Estimates, from a fitted model

For each compound: ML-estimated bulk modulus K [GPa]; ML-estimated mean atomic volume [Å³]; ML-estimated linear thermal expansion coefficient [10⁻⁶/K]; ML-estimated Debye temperature θ_D [K]; ML-estimated shear modulus G [gigapascals]
Ge4Mn2N6O | 148 12.5 4.0 508 71
AlRu4Sb12 | 102 23 10.1 274 52
Ca5Ba6O15 | 83 16.7 14.9 349 42.3
SmCa | 24.5 38 18.4 184 13.1
SrYbGe4N7 | 148 12.8 5.9 491 83
Rb2CuH3 | 13.7 22 29.7 190 8.3
HgIn2Br7 | 12.2 34 30.8 112 6.1
MoCoHo | 123 17.5 9.0 237 35.8
CsCdZn2F7 | 61 14.9 14.1 301 26.7
Ge2HO6V | 88 11.2 7.4 463 47.1
BaV6S11 | 75 18.0 14.6 362 40.2
FeGdO4 | 135 11.8 8.3 440 67
MgLi2C | 61 11.8 16.0 700 52
AlZr6SiN4 | 188 14.4 8.6 513 111
PdGe4 | 103 17.9 15.0 306 39.1
Mg0.7In6.3Ni3 | 86 18.8 16.6 260 40.7